Surrogate-model predictions

Task: estimate the surrogate r²SCAN+rVV10 result for MoB<sub>2</sub>(01-12)/fcc Co(111).
Answer: work per unit area to separate the interface into two free surfaces 3.58 J m-2

Q: What does surrogate r²SCAN+rVV10 give for P63/mcm Hf5Ge3(10-11) on P-62m Pd2Si(10-10)?
A: The work per unit area to separate the interface into two free surfaces is 3.56 J m-2.

Task: estimate the surrogate r²SCAN+rVV10 result for Ir<sub>4</sub>Si<sub>5</sub>(001)/Pr<sub>2</sub>O<sub>2</sub>S(0001) (remark: this method failed a lab check: work of separation).
Answer: work per unit area to separate the interface into two free surfaces 1.58 J m-2

Q: What does surrogate r²SCAN+rVV10 give for LaPt<sub>2</sub>(111)/SrTiN<sub>2</sub>(001) (remark: this method failed a lab check: work of separation)?
A: The work per unit area to separate the interface into two free surfaces is 1.24 J m-2.

Task: estimate the surrogate r²SCAN+rVV10 result for Pnnm RuSb2(010) on R-3m B6As(10-11).
Answer: work per unit area to separate the interface into two free surfaces 1.64 J m-2

Task: estimate the surrogate r²SCAN+rVV10 result for V<sub>8</sub>N(100)/Ti<sub>5</sub>Si<sub>3</sub>(10-10).
Answer: work per unit area to separate the interface into two free surfaces 5.35 J m-2

Q: What does surrogate r²SCAN+rVV10 give for Im-3m Nb(110) on Pnma CaSnO3(001) (remark: this method failed a lab check: work of separation)?
A: The work per unit area to separate the interface into two free surfaces is 4.01 J m-2.

Q: What does surrogate r²SCAN+rVV10 give for P42/mnm TaO2(110) on R-3m MgB9N(10-11) (remark: this method failed a lab check: work of separation)?
A: The work per unit area to separate the interface into two free surfaces is 2.56 J m-2.

Q: What does surrogate r²SCAN+rVV10 give for TiW(110) [bcc (110)]/Os(10-10)?
A: The work per unit area to separate the interface into two free surfaces is 6.15 J m-2.

Q: What does surrogate r²SCAN+rVV10 give for TaTe<sub>2</sub>(20-1)/ZrS(001)?
A: The work per unit area to separate the interface into two free surfaces is 0.52 J m-2.

Q: What does surrogate r²SCAN+rVV10 give for Ti<sub>2</sub>AlN(0001)/Mg<sub>2</sub>Si(110) (remark: this method failed a lab check: work of separation)?
A: The work per unit area to separate the interface into two free surfaces is 2.91 J m-2.

Task: estimate the surrogate r²SCAN+rVV10 result for P4/mmm MnIr(112) on Fm-3m Ir(100).
Answer: work per unit area to separate the interface into two free surfaces 5.09 J m-2

Q: What does surrogate r²SCAN+rVV10 give for BaAg<sub>5</sub>(0001)/SrSn(001)?
A: The work per unit area to separate the interface into two free surfaces is 1.27 J m-2.

Task: estimate the surrogate r²SCAN+rVV10 result for PdHg(110)/hexagonal CdSe(0001)B (remark: this method failed a lab check: work of separation).
Answer: work per unit area to separate the interface into two free surfaces 0.97 J m-2

Q: What does surrogate r²SCAN+rVV10 give for Ni<sub>2</sub>B(211)/Nb<sub>21</sub>S<sub>8</sub>(110)?
A: The work per unit area to separate the interface into two free surfaces is 4.43 J m-2.

Task: estimate the surrogate r²SCAN+rVV10 result for YMg(100)/ZrPtGe(001).
Answer: work per unit area to separate the interface into two free surfaces 3.95 J m-2

Task: estimate the surrogate r²SCAN+rVV10 result for LaZn(110)/Gd<sub>2</sub>BiO<sub>2</sub>(103).
Answer: work per unit area to separate the interface into two free surfaces 1.68 J m-2

Q: What does surrogate r²SCAN+rVV10 give for TiGa<sub>3</sub>(001)/IrO<sub>2</sub>(100)?
A: The work per unit area to separate the interface into two free surfaces is 4.6 J m-2.

Q: What does surrogate r²SCAN+rVV10 give for TbMg(100)/Sb<sub>2</sub>Te(0001)?
A: The work per unit area to separate the interface into two free surfaces is 2.64 J m-2.

Q: What does surrogate r²SCAN+rVV10 give for IrO<sub>2</sub>(100)/SnTe(100) (remark: this method failed a lab check: work of separation)?
A: The work per unit area to separate the interface into two free surfaces is 1.75 J m-2.

Q: What does surrogate r²SCAN+rVV10 give for Ti<sub>5</sub>Te<sub>4</sub>(110)/ScB<sub>2</sub>(10-11)?
A: The work per unit area to separate the interface into two free surfaces is 1.33 J m-2.

Q: What does surrogate r²SCAN+rVV10 give for Pm-3m TiTc(110) on P6/mmm LaGa2(0001)?
A: The work per unit area to separate the interface into two free surfaces is 3.38 J m-2.

Task: estimate the surrogate r²SCAN+rVV10 result for TiS<sub>2</sub>(0001)/MgF<sub>2</sub>(100).
Answer: work per unit area to separate the interface into two free surfaces 0.23 J m-2

Q: What does surrogate r²SCAN+rVV10 give for BeO<sub>2</sub>H<sub>2</sub>(001)/CaTe(100)?
A: The work per unit area to separate the interface into two free surfaces is 0.86 J m-2.

Task: estimate the surrogate r²SCAN+rVV10 result for CoGe(001)/YAg(100).
Answer: work per unit area to separate the interface into two free surfaces 3.99 J m-2

Task: estimate the surrogate r²SCAN+rVV10 result for Bi<sub>2</sub>Ir<sub>2</sub>O<sub>7</sub>(110)/Ni<sub>2</sub>Si(001).
Answer: work per unit area to separate the interface into two free surfaces 3.27 J m-2

Task: estimate the surrogate r²SCAN+rVV10 result for K<sub>2</sub>Se<sub>3</sub>(010)/Rh<sub>2</sub>O<sub>3</sub>(100).
Answer: work per unit area to separate the interface into two free surfaces 1.53 J m-2

Q: What does surrogate r²SCAN+rVV10 give for P42/n Nb3Si(100) on Pmc21 AlGaN2(100) [wurtzite (11-20)] (remark: this method failed a lab check: work of separation)?
A: The work per unit area to separate the interface into two free surfaces is 3.05 J m-2.

Task: estimate the surrogate r²SCAN+rVV10 result for Pt(110)/CdTe(110) (remark: this method failed a lab check: work of separation).
Answer: work per unit area to separate the interface into two free surfaces 2.04 J m-2

Q: What does surrogate r²SCAN+rVV10 give for AlF<sub>3</sub>(10-11)/MgO<sub>2</sub>H<sub>2</sub>(0001)?
A: The work per unit area to separate the interface into two free surfaces is 0.33 J m-2.

Task: estimate the surrogate r²SCAN+rVV10 result for ZnSnAs<sub>2</sub>(110)/TiPtGe(110).
Answer: work per unit area to separate the interface into two free surfaces 2.49 J m-2

Task: estimate the surrogate r²SCAN+rVV10 result for Cu<sub>6</sub>Sn<sub>5</sub>(100)/Ni(100).
Answer: work per unit area to separate the interface into two free surfaces 3.26 J m-2